Estimated by a model fitted to DFT

| Formula | Space group | System | Functional | Binding energy (positive if they attract) (Fermi level at the host's own trapped hole's level) [eV] |
|---|---|---|---|---|
| HfO2 | Pca21 | N on O's site next to interstitial Li | estimated DFT-HSE06 | -0.57 |